Predictions of a model fitted to DFT for known or invented materials (not calculations).

1. Pb2Ac2O7 (Fd-3m), (110) surface: ML-r2SCAN ionization energy 4.97 eV
2. Sn3CoLa (Cmmm): ML-r2SCAN shear modulus 44.2 GPa